# Learned estimates of DFT results

ML-r2SCAN run on titanium ruthenium cobalt antimonide Ti2RuCoSb2 (space group R3m), (11-20) face finished: workfunction = 4.24 eV
ML-r2SCAN run on Ni15PdAl4 intermetallic (space group P4/mmm), (111) face finished: workfunction = 4.62 eV
ML-PBEsol run on calcium hafnium zirconium oxide CaHfZr2O2 (space group F-43m), (100) face finished: workfunction = 2.85 eV
ML-r2SCAN run on lanthanum aluminum bromide La3AlBr3 (space group Cm), (51-2) face finished: workfunction = 2.94 eV